These calculated values have been blurred a little, so none is exact

1. 4H-SiC, B on Si's site next to B on Si's site: approximate HSE06 binding energy (positive if they attract) (B_Si(-1) + B_Si(0) → B_Si–B_Si(-1)) 0.93 eV
2. β-Ga2O3, nearest-neighbour pair of the Cl_O substitutional defect and Mg occupying one Ga site: approximate HSE06 binding energy (positive if they attract) (Cl_O(+1) + Mg_Ga(0) → Cl_O–Mg_Ga(+1)) -0.17 eV
3. monoclinic HfO2 [P21/c], Lu_Hf-Si_Hf complex: approximate HSE06 (remark: some electrons of Lu_Hf–Si_Hf(-2) may be the host's own) binding energy associated with Lu_Hf(-1) + Si_Hf(-1) → Lu_Hf–Si_Hf(-2) -0.15 eV
4. wurtzite GaN, S_N-Zn_Ga complex: approximate HSE06 binding energy of the neutral pair 4.51 eV